{"formula": "(110)-oriented In1 Mg1 P2 Rb1 surface", "sg": "#12", "case": "from the bulk band edges", "xc": "ML-HSE", "ionization energy [eV]": 4.05}
{"formula": "Al1 Ba8 Pd7", "sg": "#156", "xc": "ML-r²SCAN", "shear modulus of elasticity [GPa]": 9.1}
{"formula": "Ca1 In1 O4 Pd1", "sg": "#74", "xc": "ML-r²SCAN", "hole mass [m_e]": 2.88}
{"formula": "Al2 Ca1 S6 Si1", "sg": "#66", "case": "neodymium on the calcium site (NdCa)", "xc": "an ML model of the study of a defect (r2SCAN+rVV10, against HSE06's band edges, with one trapped carrier's self-interaction removed)", "remark": "further charges may be stable", "defect formation energy at mid-gap under the most favorable growth conditions [eV]": 0.18}
{"formula": "Mg4In3Sn2Bi", "sg": "P3m1", "xc": "ML-r²SCAN", "ΔHf [eV/atom]": -0.08}
{"formula": "wurtz-stannite Ag2CdSnS4", "case": "silver hopping between interstitial positions, ion charge: 1, path: the easiest", "xc": "ML-r2SCAN on a learned potential's paths", "diffusion barrier [eV]": 0.18}
{"formula": "Zr2Np3Zn15H60", "sg": "Fm-3c", "xc": "ML-HSE", "estimated band gap [eV]": 0.00}
{"formula": "As1 Na1 O9 Te2", "sg": "#19", "case": "arsenic-on-tellurium antisite (AsTe)", "xc": "ML-r2SCAN with HSE06 band edges", "remark": "further charges may be stable", "(0/−) defect level above the top of the valence band [eV]": 1.57}
{"formula": "(011)-oriented O7 Te2 Zn2 surface", "sg": "#1", "xc": "ML-r²SCAN", "E_surf [J m⁻²]": 0.63}
{"formula": "Sr3Mn2Cd3Cu3Ge3As9", "sg": "P-1", "xc": "ML-r2SCAN+rVV10", "isotope-pure κph at room temperature, averaged over directions (BTE, r2SCAN) [W/m·K]": 0.98}
{"formula": "NbSb2 (001) contact on B6O (10-11)", "xc": "ML-r2SCAN+rVV10 with HSE06 band edges", "remark": "this method failed a lab check", "Ec − EF at the interface [eV]": 1.30}
{"formula": "As5 Ge8 S1", "sg": "#82", "xc": "ML-r2SCAN+rVV10", "ΔHf [eV/atom]": 0.05}
{"formula": "(11-20)-oriented Ba3 Br12 Mg1 Rb4 surface", "sg": "#160", "xc": "ML-r2SCAN+rVV10", "ionization energy [eV]": 6.16}
{"formula": "amorphous SiO2/HfO2 with an oxide layer of 50% Ac and 50% Ho", "xc": "ML-r²SCAN", "remark": "a learned potential made the glass; this method failed a lab check; the HfO2 is largely crystalline", "Vth shift [V]": -0.476}
{"formula": "Hf6C2Si", "sg": "C2/m", "case": "(100) surface", "xc": "ML-r²SCAN", "vacuum work function [eV]": 4.15}
{"formula": "WSi2 (001) contact on ZnSnF6 (01-12)", "xc": "ML-r2SCAN+rVV10 with HSE06 band edges", "remark": "this method failed a lab check", "Ec − EF at the interface [eV]": 0.50}
{"formula": "HfCo2 on AlGaN2(0001)", "xc": "ML-r2SCAN with HSE06 band edges", "remark": "this method failed a lab check", "Ec − EF at the interface [eV]": 1.07}
{"formula": "Ru3Ir in contact with HfO2", "xc": "ML-r²SCAN", "remark": "a learned potential made the glass; this method failed a lab check", "effective metal work function [eV]": 4.44}
{"formula": "amorphous Si44Hf34La22 oxynitride with 11% N", "xc": "ML-r2SCAN with HSE06's shift", "remark": "a learned potential made the glass; this method failed a lab check", "estimated Tauc gap [eV]": 4.99}
{"formula": "SiC2N4 (100)/hexagonal MoTe2 (0001) heterointerface, fit 2", "xc": "ML-r2SCAN+rVV10 with HSE06 band edges", "Ev(SiC2N4) - Ev(MoTe2) [eV]": -2.09}
{"formula": "amorphous Ti59Y41 oxide", "xc": "ML-r2SCAN with HSE06's shift", "remark": "a learned potential made the glass; this method failed a lab check", "estimated Tauc gap [eV]": 4.30}
{"formula": "B2TeO5", "sg": "C2/c", "xc": "ML-r2SCAN0", "low-frequency dielectric constant": 6.8}
{"formula": "Lu1 Nb1 O4", "sg": "#125", "xc": "ML-r²SCAN", "estimated band gap [eV]": 3.79}
{"formula": "Al6 As2 O15 Ta1", "sg": "#2", "xc": "ML-r²SCAN", "bulk modulus B [GPa]": 156}